Estimated by a model fitted to DFT

ML-estimated r²SCAN+rVV10 run on P42/mmc PtS(112) on Pnma BaCl2(001) finished: ideal work of separation = 1 J m⁻²
ML-estimated r²SCAN+rVV10 run on Pm-3m ErMg(111) on Fm-3m PtIn2(110) finished: ideal work of separation = 2.7 J m⁻²